Machine-learning estimates, not calculations

1. quartz (silica) (space group P3_221, No. 154), nitrogen–vacancy defect pair (N_O–V_Si): ML-estimated HSE06 pairing energy for (N_O-V_Si)′′′ from N_O′ + V_Si′′ (positive = bound) 1.03 eV
2. ferroelectric orthorhombic hafnium oxide, lutetium–silicon defect pair (Lu_Hf–Si_Hf): estimated HSE06 pairing energy for neutral defects (positive = bound) 0.79 eV
3. hexagonal gallium nitride, oxygen–carbon defect pair (O_N–C_i): ML-predicted HSE06 pairing energy for (O_N-C_i)^{•} from O_N^{•} + C_i^{×} (positive = bound) 0.35 eV
4. alpha-Al2O3 (space group R-3c), interstitial Cu next to interstitial Cu: ML-estimated HSE06 pairing energy for (Cu_i-Cu_i)^{••} from Cu_i^{•} + Cu_i^{•} (positive = bound) 0.05 eV
5. wurtzite AlN (space group P63mc), Mn on Al's site next to Y on Al's site: estimated HSE06 pairing energy for (Mn_Al-Y_Al)′ from Mn_Al′ + Y_Al^{×} (positive = bound) 0.06 eV
6. periclase (magnesium oxide), zirconium–lithium defect pair (Zr_Mg–Li_i): ML-predicted HSE06 pairing energy for (Zr_Mg-Li_i)^{•••} from Zr_Mg^{••} + Li_i^{•} (positive = bound) -0.87 eV
7. beta-gallium oxide, silicon–chlorine defect pair (Si_Ga–Cl_i): ML-predicted HSE06 pairing energy for (Si_Ga-Cl_i)^{•} from Si_Ga^{•} + Cl_i^{×} (positive = bound) 0.01 eV
8. anatase TiO2 (space group I41/amd), Ta on Ti's site next to interstitial Li: ML-estimated HSE06 pairing energy for (Ta_Ti-Li_i)^{••} from Ta_Ti^{•} + Li_i^{•} (positive = bound) -0.14 eV
9. CuAu-I ordered In0.5Ga0.5As (space group P-4m2, No. 115), nitrogen–tellurium defect pair (N_As–Te_As), alloy in an ordered configuration: ML-HSE06 pairing energy for (N_As-Te_As)^{•} from N_As^{×} + Te_As^{•} (positive = bound) 0.1 eV
10. monoclinic zirconia, tellurium–tellurium defect pair (Te_O–Te_O): ML-estimated HSE06 pairing energy for (Te_O-Te_O)^{••••••} from Te_O^{••} + Te_O^{••••} (positive = bound) 0.33 eV
11. 4H-silicon carbide, calcium–antimony defect pair (Ca_C–Sb_Si): ML-predicted HSE06 pairing energy for (Ca_C-Sb_Si)^{×} from Ca_C′ + Sb_Si^{•} (positive = bound) 1.07 eV
12. h-BN (space group P63/mmc), Sr on B's site next to interstitial Cu: ML-predicted HSE06 pairing energy for (Sr_B-Cu_i)^{×} from Sr_B′ + Cu_i^{•} (positive = bound) 2.64 eV
13. c-silicon, titanium–hydrogen defect pair (Ti_Si–H_i): ML-estimated HSE06 pairing energy for neutral defects (positive = bound) 0.28 eV
14. ordered Hf0.5Zr0.5O2 (space group Pc, No. 7), aluminum–vacancy defect pair (Al_Zr–V_O), alloy in an ordered configuration: ML-HSE06 pairing energy for Fermi level at the host's own trapped hole's level (positive = bound) 0.65 eV
15. alpha-germanium, nitrogen–zinc defect pair (N_Ge–Zn_Ge): ML-estimated HSE06 pairing energy for (N_Ge-Zn_Ge)′ from N_Ge^{•} + Zn_Ge′′ (positive = bound) 1.41 eV
16. wurtzite zinc oxide, fluorine–silicon defect pair (F_O–Si_Zn): ML-estimated HSE06 pairing energy for (F_O-Si_Zn)^{•••} from F_O^{•} + Si_Zn^{••} (positive = bound) -1.35 eV
17. cubic indium oxide, nitrogen–yttrium defect pair (N_O–Y_In): ML-predicted HSE06 pairing energy for (N_O-Y_In)^{×} from N_O^{×} + Y_In^{×} (positive = bound) -0.2 eV
18. 2H-tungsten diselenide, chlorine–silicon defect pair (Cl_Se–Si_W): estimated HSE06 pairing energy for (Cl_Se-Si_W)′ from Cl_Se^{•} + Si_W′′ (positive = bound) 1.38 eV
19. zinc blende gallium arsenide, hafnium–tellurium defect pair (Hf_Ga–Te_As): ML-predicted HSE06 pairing energy for (Hf_Ga-Te_As)^{×} from Hf_Ga^{•} + Te_As^{•} + 2 e⁻ (positive = bound) -0.08 eV
20. cubic Y2O3 (space group Ia-3), B on Y's site next to N on O's site: surrogate HSE06 pairing energy for (B_Y-N_O)^{•••} from B_Y^{×} + N_O^{•••} (positive = bound) 2.81 eV
21. hafnon (hafnium silicate), molybdenum–rhenium defect pair (Mo_Hf–Re_Hf): ML-predicted HSE06 pairing energy for (Mo_Hf-Re_Hf)′′′′′ from Mo_Hf′′ + Re_Hf′′′ (positive = bound) -0.85 eV
22. sinoite (disilicon dinitride oxide), tellurium–titanium defect pair (Te_O–Ti_Si): ML-HSE06 pairing energy for Fermi level at the valence band maximum (positive = bound) 1.72 eV
23. ZB indium phosphide, nitrogen–vacancy defect pair (N_P–V_P): ML-estimated HSE06 pairing energy for Fermi level at the conduction band minimum (positive = bound) 0.16 eV
24. wurtzite beryllium oxide, hafnium–antimony defect pair (Hf_Be–Sb_Be): surrogate HSE06 pairing energy for (Hf_Be-Sb_Be)′′′ from Hf_Be′′ + Sb_Be′ (positive = bound) 1.91 eV